# Predictions of a model fitted to DFT (not calculations)

ML-LDA predicts that the (001) surface of Y2Sc4WN8 [C2/m] has a surface energy of 1.31 J/m².
ML-r²SCAN predicts that a (010) slab of Cs16Hg8F7Br24Cl [Cm, No. 8] has a surface energy of 0.10 J/m².
ML-r2SCAN+rVV10 gives a (102) slab of Cd2In6NiSn3As12 [Pm, No. 6] a surface energy of 0.71 J/m².
ML-r²SCAN predicts that the (100) surface of Hf2ZrZn3 [P4/mmm] has a surface energy of 2.11 J/m².
ML-PBEsol gives a (210) slab of HfSb [P213, No. 198] a surface energy of 1.42 J/m².
ML-r²SCAN predicts that the (021) surface of GaIr2O6 [Cmmm] has a surface energy of 1.54 J/m².
ML-r²SCAN predicts that a (0001) slab of Zr3GaN2 [P63/mmc, No. 194] has a surface energy of 2.08 J/m².
ML-PBEsol predicts that a (100) slab of HoRuAs3 [Pm-3m, No. 221] has a surface energy of 0.65 J/m².
ML-r²SCAN gives a (013) slab of GeZn [Pmma, No. 51] a surface energy of 0.71 J/m².
ML-PBEsol predicts that a (021) slab of Fe2Al2SiB6 [Cmmm, No. 65] has a surface energy of 1.61 J/m².
ML-r²SCAN predicts that a (010) slab of ZnBeSe2 [Fmmm, No. 69] has a surface energy of 0.35 J/m².
ML-r²SCAN predicts that the (001) surface of Zn31Ni15Pd3Rh [C2/m] has a surface energy of 1.29 J/m².
ML-r²SCAN predicts that a (001) slab of In24GaAl7P32 [P21/m, No. 11] has a surface energy of 0.84 J/m².
ML-r²SCAN predicts that a (113) slab of BeSi5C4N2 [P-4m2, No. 115] has a surface energy of 3.26 J/m².
ML-r²SCAN predicts that a (100) slab of Zr2Ru [Fd-3m, No. 227] has a surface energy of 1.91 J/m².
ML-r²SCAN gives a (021) slab of La2Zn3In5 [Ibam, No. 72] a surface energy of 0.83 J/m².